Machine-learning estimates, not calculations

orthorhombic Si2N2O (Cmc2_1, orthorhombic), oxygen on the nitrogen site adjacent to a tin substitutional on silicon by ML-HSE06 (remark: shallow levels aren't counted) => transition level above valence band (+1/-1) 3.2 eV
monoclinic ZnGaInO4 (P2/m, monoclinic), interstitial potassium atom adjacent to an oxygen interstitial, alloy with ordered site occupancy by ML-HSE06 (remark: shallow levels aren't counted) => transition level above valence band (+1/-1) 2.22 eV
monoclinic Ga2O3, lithium substitutional on gallium adjacent to an antimony substitutional on gallium by ML-predicted HSE06 (remark: shallow levels aren't counted) => transition level above valence band (+1/0) 0.94 eV
4H-SiC (P63mc), N on Si's site next to interstitial Be by ML-estimated HSE06 (remark: shallow levels aren't counted) => transition level above valence band (+1/0) 2.5 eV
bixbyite In2O3 (Ia-3), N on O's site next to P on In's site by estimated HSE06 (remark: shallow levels aren't counted) => transition level above valence band (+5/+4) 0.9 eV
ferroelectric orthorhombic HfO2, barium substitutional on hafnium adjacent to an iodine substitutional on oxygen by ML-HSE06 (remark: shallow levels aren't counted) => transition level above valence band (+3/+1) 1.17 eV
monoclinic ZrHfO4 (Pc, monoclinic), silicon substitutional on hafnium adjacent to an interstitial cobalt atom, alloy with ordered site occupancy by ML-predicted HSE06 (remark: shallow levels aren't counted) => transition level above valence band (+1/0) 4.13 eV
monoclinic ZrO2 (P2_1/c, monoclinic), potassium substitutional on zirconium adjacent to an yttrium substitutional on zirconium by ML-predicted HSE06 (remark: shallow levels aren't counted) => transition level above valence band (0/-2) 1.23 eV
cubic BAs (F-43m, cubic), interstitial cobalt atom adjacent to an interstitial hydrogen atom by ML-HSE06 (remark: shallow levels aren't counted) => transition level above valence band (+1/0) 0.21 eV
hexagonal La2O3 (P-3m1), Sn on La's site next to interstitial O by estimated HSE06 (remark: shallow levels aren't counted) => transition level above valence band (-3/-5) 5.23 eV
theta-Al2O3 (C2/m, monoclinic), lutetium substitutional on aluminum adjacent to a sulfur substitutional on oxygen by surrogate HSE06 (remark: shallow levels aren't counted) => transition level above valence band (+4/+3) 0.29 eV
anatase TiO2 (I4_1/amd, tetragonal), yttrium substitutional on titanium adjacent to an interstitial lithium atom by ML-HSE06 (remark: shallow levels aren't counted) => transition level above valence band (+1/0) 0.91 eV
α-quartz SiO2, strontium substitutional on silicon adjacent to an yttrium substitutional on silicon by ML-predicted HSE06 (remark: shallow levels aren't counted) => transition level above valence band (-1/-2) 3.82 eV
Ge, bismuth substitutional adjacent to a single vacancy by ML-HSE06 (remark: shallow levels aren't counted) => transition level above valence band (0/-1) 0.18 eV
GaN, vacancy on the gallium sublattice adjacent to an interstitial chromium atom by estimated HSE06 (remark: shallow levels aren't counted) => transition level above valence band (0/-1) 2.06 eV
CdTe, vacancy on the cadmium sublattice adjacent to an interstitial iron atom by surrogate HSE06 (remark: shallow levels aren't counted) => transition level above valence band (+1/0) 0.12 eV
rutile GeO2 (P4_2/mnm, tetragonal), aluminum substitutional on germanium adjacent to a tellurium substitutional on oxygen by estimated HSE06 (remark: shallow levels aren't counted) => transition level above valence band (+3/+1) 0.99 eV
2H-WSe2 (P6_3/mmc, hexagonal), iron substitutional on tungsten adjacent to a rhenium substitutional on tungsten by ML-predicted HSE06 (remark: shallow levels aren't counted) => transition level above valence band (+1/-1) 0.64 eV
rutile SnO2, gallium substitutional on oxygen adjacent to an interstitial iron atom by ML-HSE06 (remark: shallow levels aren't counted) => transition level above valence band (+5/+3) 1.12 eV
zinc blende SiGe, interstitial nitrogen atom adjacent to an interstitial nickel atom, alloy with ordered site occupancy by ML-estimated HSE06 (remark: shallow levels aren't counted) => transition level above valence band (0/-1) 0.57 eV
β-Si3N4, potassium substitutional on silicon adjacent to an interstitial chromium atom by ML-HSE06 (remark: shallow levels aren't counted) => transition level above valence band (0/-1) 2.43 eV
wurtzite AlN (P63mc), As on Al's site next to Mg on Al's site by ML-HSE06 (remark: shallow levels aren't counted) => transition level above valence band (+1/-1) 3.64 eV
diamond cubic Si (Fd-3m), Ag on Si's site next to Sn on Si's site by surrogate HSE06 (remark: shallow levels aren't counted) => transition level above valence band (+1/0) 0.2 eV
2H-WS2 (P6_3/mmc, hexagonal), arsenic substitutional on sulfur adjacent to an oxygen substitutional on sulfur by surrogate HSE06 (remark: shallow levels aren't counted) => transition level above valence band (0/-1) 0.25 eV
ceria (CeO2) (Fm-3m, cubic), nitrogen substitutional on oxygen adjacent to a cerium interstitial by estimated HSE06 (remark: shallow levels aren't counted) => transition level above valence band (+4/+2) 1.21 eV
GaSb, lanthanum substitutional on gallium adjacent to an interstitial iron atom by estimated HSE06 (remark: shallow levels aren't counted) => transition level above valence band (+1/0) 0.27 eV
h-BN, aluminum substitutional on boron adjacent to a zinc substitutional on boron by ML-HSE06 (remark: shallow levels aren't counted) => transition level above valence band (0/-1) 1.88 eV
cubic C (Fd-3m, cubic), germanium substitutional adjacent to a palladium substitutional by surrogate HSE06 (remark: shallow levels aren't counted) => transition level above valence band (0/-1) 3.08 eV
InP, gallium substitutional on phosphorus adjacent to a strontium substitutional on indium by estimated HSE06 (remark: shallow levels aren't counted) => transition level above valence band (+3/+1) 0.37 eV
cubic Y2O3 (Ia-3, cubic), aluminum substitutional on yttrium adjacent to a boron substitutional on yttrium by ML-HSE06 (remark: shallow levels aren't counted) => transition level above valence band (-2/-3) 5.53 eV
GaAs, copper substitutional on gallium adjacent to an interstitial vanadium atom by surrogate HSE06 (remark: shallow levels aren't counted) => transition level above valence band (+1/0) 0.28 eV
MgO (Fm-3m), B on Mg's site next to Se on O's site by estimated HSE06 (remark: shallow levels aren't counted) => transition level above valence band (+3/+1) 0.8 eV